triclinic Ag5YTe4 [P-1, No. 2] by ML-r²SCAN+rVV10 => maximum phonon gap width Δω_max 5 cm^-1
monoclinic TcLi2F5 [C2/c, No. 15] by ML-r²SCAN+U => maximum phonon gap width Δω_max 8 cm^-1